ML-r2SCAN gives melt-quenched amorphous Zn0.59Ga0.26Zr0.15O1.28 (remark: a learned potential made the glass) a low-frequency dielectric constant of 14.